A fitted model's guesses for known or invented materials (not calculations)

With ML-r²SCAN, we obtain for non-crystalline Ge56As30In14 (remark: a learned potential made the glass) a DC dielectric constant of 24.7.
Calculations on amorphous La16Te44S40 with ML-r²SCAN (remark: a learned potential made the glass) yield a DC dielectric constant of 26.2.
Calculations on non-crystalline Ta2O5-TiO2 (molar ratio 80.2:19.8) with ML-r²SCAN (remark: a learned potential made the glass) yield a DC dielectric constant of 20.1.
With ML-r²SCAN, we obtain for non-crystalline Al0.59Hf0.23Zr0.18O1.39N0.21 (remark: a learned potential made the glass) a DC dielectric constant of 14.4.
Calculations on non-crystalline SiO2–ZrO2–Ta2O5 (68.4 mol% SiO2, 28 mol% ZrO2, 3.6 mol% Ta2O5) with ML-r²SCAN (remark: a learned potential made the glass) yield a DC dielectric constant of 7.11.
Calculations on glassy Si–Al–O–N (34.5 at.% Si, 4.3 at.% Al, 33.1 at.% O and 28.2 at.% N) with ML-r²SCAN (remark: a learned potential made the glass) yield a DC dielectric constant of 6.42.
With ML-r²SCAN, we obtain for non-crystalline SiO2–SnO2–Al2O3 (65.9 mol% SiO2, 25.9 mol% SnO2, 8.1 mol% Al2O3) (remark: a learned potential made the glass) a DC dielectric constant of 6.07.
With ML-r²SCAN, we obtain for non-crystalline Se42Sb26Te24Ge8 (remark: a learned potential made the glass) a DC dielectric constant of 25.0.
Calculations on non-crystalline S65Te20Nb15 with ML-r²SCAN (remark: a learned potential made the glass) yield a DC dielectric constant of 14.6.
With ML-r²SCAN, we obtain for non-crystalline HfO2–In2O3–Al2O3–Ga2O3 (73.4 mol% HfO2, 12.7 mol% In2O3, 8.2 mol% Al2O3, 5.7 mol% Ga2O3) (remark: a learned potential made the glass) a DC dielectric constant of 16.6.
Calculations on amorphous Si46Sr33W21 oxynitride with 30% N with ML-r²SCAN (remark: a learned potential made the glass) yield a DC dielectric constant of 10.0.
With ML-r²SCAN, we obtain for non-crystalline ZrO2-SiO2-HfO2 (molar ratio 55:32:13) (remark: a learned potential made the glass) a DC dielectric constant of 14.7.